Machine-learning estimates (not simulated directly)

Fm-3m TaN(100) on Fm-3m CsH(100) by ML-r2SCAN+rVV10 (remark: this method failed a lab check) -> separation work 0.59 J m-2
trigonal MgCl₂(0001)/cubic NbRuSb(110) interface, coincidence cell 2 by ML-r2SCAN+rVV10 (remark: this method failed a lab check) -> separation work 0.24 J m-2